Estimates, from a fitted model

ML-estimated band gap energy [eV]:
La3Nd3N4O15, 3.13
Cr(AgTe)3, 0.43
Ag2Pr8O13, 3.23
NaLa0.95Nd0.05Ge2O6 (No. 26), 4.78
Cd4GeS5.9Te0.1Co0.005, 2.48
KAg1.88Cu0.12PS4, 2.92
NdEuCuO3, 1.80
In0.09Ga0.91CuSe2 (No. 122), 1.60
Cr2As4Pb3O16 (P41212), 2.62
SrB3F11, 11.33
K1.25Bi7.25Pb2.625Ba0.875Se15, 0.52
Ca0.94Ba0.06Bi2Se4, 0.61
BaGeCu2Te4, 0.85
Tb3In0.048Ga1.552Fe0.1S7, 2.02
SmMnInNiO6, 1.49
La3TaO7, 4.29
Ho4GaSbSe9, 1.47
MgAs1.88P0.12, 1.49
Pr2Ta2O7Br2, 3.75
Ag2GeAs2Se6, 1.60
Si0.04Ge0.96, 0.76
Mg0.75Ca0.25Nb2O6, 3.98
SrSe0.92S0.08, 3.77
Nd2S5Ti, 1.22
FeTe0.8Se0.2, 0.52
Sm0.03Y0.97PdBi, 0.08
Na2CdGePbSe5, 1.91
Zn5.82GaSn0.18O8, 3.09
HfP2O7 (hafnium pyrophosphate), 7.00
MnAg2GeSe4, 1.53
MnBiSe3 (P212121), 0.58
Sr0.9Ba0.1FBiS2, 1.07